1. TmAsTe [Pnma]: ML-HSEsol (remark: 4f levels left out) predicted band gap 0.27 eV
2. Te₀.₄₅Ge₀.₃₁Se₀.₂₄ glass: ML-r2SCAN+rVV10 (remark: a learned potential made the glass) E-modulus 20.1 GPa
3. Ni₃CoGe₂S₈ [P2₁], (010) facet: ML-DFT-r2SCAN ionisation energy 5.67 eV
4. AgLiSiS₃ [Cc], (133̄) facet: ML-r2SCAN+rVV10 surface energy γ 0.54 J/m^2